Estimates, from a fitted model

compound | ML-estimated energy gap [eV]
GaN0.9999Sn0.0001 3.36
P-1 SeC6O2F4 2.98
Eu2SiCl1.84Br0.16O3 2.81
BaMo2S2O11 3.11
Cs0.85Rb0.15TbCdTe3 1.75
LaAs5S14 2.27
GaSiAgS4 3.44
Cl2Fe2O4Ca3 2.45